Estimates, from a fitted model

For each compound: ML-estimated band gap [electron-volts]; ML-estimated heat of formation [eV/atom]; ML-estimated static permittivity; ML-estimated bulk modulus K [GPa]
Cs2In0.09Sn0.91I5.89 (Fm-3m), 1.21 -1.1 8 10.5
Mn1 Sn1 Te3, 0.36 -0.35 21 30.2
H14Al4O13, 7.86 -1.9 7.5 70
CuBiS0.94Se0.06O, 1.07 -0.76 100 88
KTiB3O7, 3.66 -2.8 11 55
Cd1 I1 Se1, 2.26 -0.53 14 23.9
Mg0.1Ni0.9O, 3.86 -1.4 11 190
Rb0.4Cs0.6SbHgSe3, 1.73 -0.59 18 18.3
Cr1 F5 Pd1, 2.72 -2.3 5.8 42.3
K10Zn3.3Mg0.7Ge4Se17, 2.32 -1.0 8 22.2
Al3.8Au0.2C3, 1.94 -0.29 16 172
BaBiTe2.97Se0.03, 0.33 -0.9 58 31.9
BaVCuS3, 0.96 -1.4 16 52
Nd4Al0.8Ga0.2SbS9 (Aea2), 2.27 -1.8 19 61
Sr0.7Ba0.3Ag2GeTe4, 0.87 -0.57 16 31.5
CuF (F-43m), 2.54 -1.2 7.9 63
Br4 Dy1 K1, 4.95 -2.1 6.8 14.8
Ba1 Eu2 Ge2 O1 S6, 2.27 -1.7 10 44.9
CdFe4CuTeO7, 1.45 -1.3 14 122
AsOCl, 4.19 -1.1 10 13.8
Bi0.06Sb0.94As2N3SCl10, 2.86 -0.42 8 10.8
BaMg0.1Fe0.9F4 (Cmc2_1), 3.81 -3.4 11 56
H3 Na1 O6 S2, 6.66 -1.3 5.6 22.3
Ge1 O4 Sr1 Zn1, 4.79 -2.4 9 86
Si2.96Ge0.04N4, 5.25 -1.2 8.0 254
Sn0.2Ge0.8Se, 1.01 -0.32 32 34.9
Gd3GaO5.76S0.24, 4.94 -3.4 15 140
H3 O3 P1 Se1, 5.15 -1.3 5.6 17.3
GaAs0.7Bi0.3, 0.39 -0.28 17 70
Co1 Li2 Sn3 Te8, 0.38 -0.42 20 27.0
Na0.6K0.4Ag2PS4, 2.87 -0.57 9 43.9
Ag1 F10 Sb3, 4.17 -2.2 12 26.1